Surrogate-model predictions

formula	symmetry	case	functional	pair binding energy (Cl$_{N}^{+2}$ + V$_{B}^{-3}$ -> (Cl$_{N}$-V$_{B}$)$^{-1}$, positive means attraction) [eV]
BN	F-43m	Cl on N's site next to a vacancy of B	ML-HSE06	5.76